Surrogate-model predictions (not simulated directly)

| compound | space group | system | method | ionisation energy [eV] |
|---|---|---|---|---|
| Ce3FeInS7 | P63 | (11-20) surface, from the bulk band edges | ML-HSE06 | 5.23 |
| CaNb2O6 | P-31m | (10-10) face, from the bulk band edges | ML-r2SCAN | 7.49 |